Surrogate-model predictions (not first-principles results)

When Nd4Dy2H9N9 [Cc, #9] is calculated with ML-r²SCAN, the V/N is 11.5 A^3/atom.
We ran ML-r²SCAN on Ni8Pd2Cu [P-1, #2] and found that its V/N is 11.5 A^3/atom.
We ran ML-r2SCAN+rVV10 on germanium selenide (GeSe) [P1, #1] and found that its V/N is 25.2 A^3/atom.
We ran ML-r2SCAN+rVV10 on C12H10HgN2O4 [I4_122, #98] and found that its V/N is 10.5 A^3/atom.